Estimated by a model fitted to DFT

Formula; Space group; Case; Method; Result
BeO; P63mc; migration of interstitial N, wurtzite, charge +1; ML-estimated r2SCAN; migration energy 2.07 eV
fluorite CaF2; -; Zr_Ca bound to a nearest-neighbour Ca vacancy carrying total charge -2; surrogate r2SCAN; hopping barrier for long-range diffusion 2.37 eV
HfO2; P21/c; N substituting O and migrating via a O vacancy [-1], monoclinic; ML-predicted r2SCAN; migration barrier 3.09 eV
silicon; -; interstitial C carrying total charge -1; surrogate HSE06; migration barrier 0.6 eV
Ta; Im-3m; I_Ta–V_Ta complex, bcc; ML-predicted r2SCAN; diffusion barrier 1.22 eV
ZrO2; P21/c; Cu_i(0), monoclinic; ML-r2SCAN; rate-limiting migration barrier 1.9 eV
tetragonal tin monoxide; P4/nmm; vanadium hopping between interstitial positions, q = 0; ML-HSE06; migration barrier 1.04 eV
InP; -; diffusing Mn interstitials [+1], zinc-blende; ML-r2SCAN; migration barrier 0.66 eV
zinc-blende GaAs; -; interstitially diffusing W in the +3 charge state; estimated r2SCAN; activation energy for migration 1.69 eV
GeO2; P42/mnm; mobile interstitial W with charge +2, rutile; ML-r2SCAN; migration energy 1.81 eV
BAs; F-43m; diffusing Pd interstitials [0], zinc-blende; ML-estimated HSE06; rate-limiting migration barrier 1.03 eV
CdTe; F-43m; vacancy-assisted Si on Cd sites (with V_Cd) in the -2 charge state, zinc-blende; ML-estimated r2SCAN; kinetic barrier to long-range diffusion 1.64 eV
C; Fd-3m; O substituting C and migrating via a C vacancy [+2], diamond-cubic; surrogate r2SCAN; kinetic barrier to long-range diffusion 6.75 eV
bixbyite Y2O3; -; -2 state of interstitial Ge atoms; ML-predicted r2SCAN; migration enthalpy 1.3 eV
TaN; P-6m2; manganese migration by the vacancy mechanism, WC-type, on N's site, paired with a vacancy of N; ML-estimated r2SCAN; migration barrier 4.8 eV
YF3; Pnma; interstitial Ta atom [+2], orthorhombic; ML-r2SCAN; kinetic barrier to long-range diffusion 1.69 eV
bixbyite In2O3; -; Fe interstitial in charge state +4; ML-estimated HSE06; long-range migration barrier 1.15 eV
WS2; -; Ga interstitial, q = +1, bulk 2H; estimated HSE06; migration barrier 1.2 eV
3C-SiC; -; Hf_Si + V_Si complex carrying total charge 0; estimated r2SCAN; energy barrier for diffusion (excluding formation) 5.25 eV
TiO2; I41/amd; +5 state of interstitially diffusing Bi, anatase; estimated HSE06; kinetic barrier to long-range diffusion 1.94 eV
Y3Al5O12; -; diffusing Sr interstitials, q = +2, garnet; estimated HSE06; migration barrier 1.03 eV
LiTaO3; R3c; vanadium migration by the interstitial mechanism, rhombohedral, charge +2; ML-estimated r2SCAN meta-GGA; migration barrier 2.14 eV
HfSiO4; I41/amd; Cu migration by the interstitial mechanism, zircon-type, charge 0; estimated r2SCAN; migration energy 0.18 eV
β-Si3N4; -; Br_N–V_N complex [+1]; ML-r2SCAN; energy barrier for diffusion (excluding formation) 5.08 eV